Estimates, from a fitted model

Columns: ML-estimated Debye temperature θ_D [K]; ML-estimated formation enthalpy [eV per atom]
CeZrTa, 170 -0.05
CoGa5, 320 -0.20
Zr4Pt2O [Fd-3m], 200 -1.55
TaSe1.4Te0.6, 170 -0.77
K4Y6Ga10SnO28, 450 -2.74
ZrGe2Ir [No. 55], 330 -0.76
CrSiO3, 580 -2.66
LaFe2B2, 440 -0.37